Estimated by a model fitted to DFT

With ML-estimated r²SCAN+rVV10, we obtain for Pt<sub>3</sub>Ge(101) on top of Pd<sub>5</sub>B<sub>2</sub>(100) a work of separation W<sub>sep</sub> of 3.13 J/m^2.